Task: estimate the ML-r2SCAN+rVV10 result for Si12H13N3O (space group No. 2).
Answer: mh* 2.61 m_e

Q: What does ML-r2SCAN+U+rVV10 give for MnIn2HfO6 (space group No. 1)?
A: The mh* is 6.4 m_e.

Q: What does ML-r2SCAN+rVV10 give for Hf5H12N2O (space group No. 15)?
A: The mh* is 0.84 m_e.

Task: estimate the ML-r²SCAN result for LaZn3P3 (space group No. 40).
Answer: mh* 0.50 m_e

Task: estimate the ML-r2SCAN+rVV10 result for C8H9BrO2Bi (space group No. 2).
Answer: mh* 4.4 m_e

Q: What does ML-r2SCAN+U give for Hf4Ta2Nb3V3O28 (space group No. 14)?
A: The mh* is 11.2 m_e.

Task: estimate the ML-r²SCAN result for NaVGa2O6 (space group No. 159).
Answer: mh* 4.5 m_e

Task: estimate the ML-r²SCAN result for CuMn2CrO6 (space group No. 12).
Answer: mh* 3.21 m_e